Estimates, from a fitted model

For each compound: ML-estimated formation energy [eV/atom]; ML-estimated modulus of rigidity [gigapascals]; ML-estimated melting point [K]; ML-estimated thermal conductivity k [W/(m K)]
Be$_3$N$_{1.85}$As$_{0.15}$ is -1.1, 152, 2000, 18
As$_{0.9}$P$_{0.1}$I$_3$ is -0.13, 6.0, 370, 0.56
HfSr3 is 0.09, 8.4, 1100, 5.3
BaH$_6$SO$_7$ [Pbca] is -1.6, 11.8, 640, 1.0
HoO$_3$Rh is -2.5, 84, 2000, 4.6
zinc chromate(VI) (ZnCrO$_4$) is -1.7, 38.0, 1100, 3.5
SiNi$_3$As$_7$ is -0.27, 56, 1100, 13
Co$_2$Ni$_3$O$_6$ is -1.3, 68, 1800, 10
Na2SnBr4 is -1.4, 8.1, 630, 0.50
Nb$_{1.6}$Ni$_{11.4}$ is -0.18, 85, 1600, 38
Si(SO$_3$)$_2$ is -1.8, 22.4, 590, 5.5
NbMo$_2$ is -0.04, 74, 2600, 62
YMo$_2$ is 0.01, 45.8, 2100, 24
N$_7$F$_5$ [P2$_1$/c] is -0.23, 3.46, 160, 1.7
HoMn is -0.07, 30.6, 1400, 6.7
PrOF is -4.2, 58, 2300, 4.9
LiBrF$_4$ is -1.7, 9.1, 370, 1.0
SnH2 is 0.20, 8.8, 300, 7.4
La0.3Y0.7H3 is -0.62, 49.5, 1300, 4.0
CaVGa is -0.26, 35.5, 1400, 3.9
C$_2$PtS$_4$ is 0.06, 8.4, 590, 4.7
Zn$_{13}$Pd [Fm$\bar{3}$c] is -0.17, 41.2, 850, 59
LaB$_2$ is -0.55, 101, 2200, 30
Al$_3$Ag$_2$WO$_2$F$_{13}$ is -3.0, 26.8, 840, 1.1